Predictions of a model fitted to DFT for materials that may not exist (not first-principles results).

ML-r²SCAN run on SiGe2Au3Se3 (Pca21) finished: unscreened plasma frequency = 2.73 eV
ML-HSE run on Li2H34C32Se4O3 (P-1, no. 2) finished: predicted band gap = 2.68 eV
ML-r²SCAN run on YSc4S5 (Immm) finished: electron-phonon resistivity at 300 K = 37.3 micro-ohm cm
ML-r²SCAN run on Ag3Ir in contact with a-Al2O3 (remark: a learned potential made the glass; this method failed a lab check) finished: effective gate work function φm,eff = 4.21 eV
ML-r2SCAN+U run on As3 Mg2 Ni1 O12 (C2, no. 5) (remark: without LO-TO splitting) finished: maximum zone-center phonon frequency (no LO-TO splitting) = 930 cm⁻¹
ML-r²SCAN run on B4 Be4 H21 Li1 (P-4, no. 81) finished: electron effective mass m* = 1.35 m₀
ML-r2SCAN+D3 run on Ge–Te–Se glass (12 at.% Ge, 78 at.% Te and 10 at.% Se) (remark: a learned potential made the glass) finished: predicted bandgap without tail states = 0.95 eV
ML-r²SCAN run on O4 Sr2 Zr1(211) surface (Pbca, no. 61) finished: E_surf = 1.11 J m-2
ML-r2SCAN with HSE06 band edges run on Ag1 Ca1 S3 Sc1 (P21/m, no. 11), Ca-on-Ag antisite (CaAg), growth conditions giving the lowest defect formation energy (remark: further charges may be stable) finished: defect formation enthalpy with the Fermi energy at midgap = 2.26 eV
ML-HSE06 on a learned potential's paths run on Mg1 N4 (P21/c, no. 14), Mg vacancy (V(Mg)) diffusion, ion charge: 2, path: the easiest finished: activation energy for migration = 1.39 eV
ML-HSE run on AgBiCl4 (P-1) finished: predicted band gap = 3.62 eV
ML-r2SCAN+rVV10 with HSE06 band edges run on orthorhombic Ni2Ge(001)/cubic CdS(111)A stack (remark: this method failed a lab check) finished: electron barrier height = 0.46 eV
ML-r2SCAN+rVV10 run on amorphous La97Hf3 oxide (remark: a learned potential made the glass) finished: material density = 6.30 g/cm³
ML-r²SCAN run on Al11 Au2 La2 Tl1 Y6 (P-3m1, no. 164) finished: predicted band gap = 0.00 eV
ML-r²SCAN run on non-crystalline Ni–Cu–Si (73 at.% Ni, 14 at.% Cu and 13 at.% Si) (remark: a learned potential made the glass; the modulus is about 15% above a fully relaxed glass's) finished: elastic modulus = 120 GPa
ML-r²SCAN run on Ca1 La1 Ni2 P2 (P-3m1, no. 164) finished: unscreened plasma frequency = 3.61 eV
ML-r²SCAN run on Y in hcp Co at 550 K finished: ΔG_seg at grain boundaries = -1.38 eV
ML-r²SCAN run on Cu4 Ga3 Pt1 Y2 (P1, no. 1) finished: predicted band gap = 0.00 eV
ML-GGA-PBEsol run on Mn3Pd5Cu4 (P4/mmm) finished: formation energy from the elements = -0.08 eV atom⁻¹
ML-HSE06 + spin-orbit coupling run on Si0.125Ge0.875/Ge on Si0.71875Ge0.28125(001) (remark: this method failed a lab check) finished: CBO (Ge relative to Si0.125Ge0.875) = 0.05 eV
ML-HSE run on Ca1 Ge1 Li2 O4 (I-42m, no. 121), Sb-for-Ge substitution (SbGe) (remark: further charges may be stable) finished: (-/0) level relative to the valence band maximum = 4.48 eV
an ML model of a learned potential run on Ge–Si–Sb–Se glass (6 at.% Ge, 17 at.% Si, 18 at.% Sb and 59 at.% Se) finished: mass density ρm = 4.09 g/cm³
ML-r2SCAN+rVV10 run on K4La3Y7Cr21Bi8S22 (C2) finished: B0 = 52 GPa
ML-r2SCAN+rVV10 with HSE06 band edges run on Bi1 In1 S3 (Pnma, no. 62), Sn-for-In substitution (SnIn) (remark: further charges may be stable) finished: (0/+) level relative to the valence band maximum = 1.79 eV
an ML model of a dielectric-dependent hybrid + spin-orbit coupling run on β-AlInxGa1−xO3 (x = 0.5)/β-Al0.5In0.25Ga1.25O3, strained to β-Al1.5Ga0.5O3 (−201) (remark: this method failed a lab check) finished: VBO (β-AlIn0.5Ga0.5O3 relative to β-Al0.5In0.25Ga1.25O3) = 0.09 eV
ML-r²SCAN run on Au4 Cd1 O26 Rb3 S6(111) surface (I4/mmm, no. 139) finished: valence band maximum below the vacuum level = 6.54 eV
ML-r2SCAN+U+rVV10 run on Ge2 O6 W1(010) surface (C2/m, no. 12) finished: valence band maximum below the vacuum level = 6.06 eV
ML-HSE run on Al2 Ge3 O9 (C2/m, no. 12) finished: predicted band gap = 4.86 eV
an ML model of a dielectric-dependent hybrid + spin-orbit coupling run on KTaO3/LaScO3, strained to PrScO3 (001) (remark: this method failed a lab check) finished: CBO (LaScO3 relative to KTaO3) = 2.51 eV
ML-HSE run on Cu2 Rb1 S4 V1 (Ama2, no. 40), Si-for-vanadium substitution (Si(V)) (remark: further charges may be stable) finished: (-/0) level relative to the valence band maximum = 0.49 eV
ML-r2SCAN+rVV10 with HSE06 band edges run on cubic ScSe(100)/trigonal CaMg2As2(10-11) stack (remark: this method failed a lab check) finished: electron barrier height = 0.60 eV
ML-r2SCAN+U run on Mo1 Ni1 O4 (I-4c2, no. 120), at T = 300 K finished: phonon thermal conductivity of the isotopically pure crystal = 5.5 W m⁻¹ K⁻¹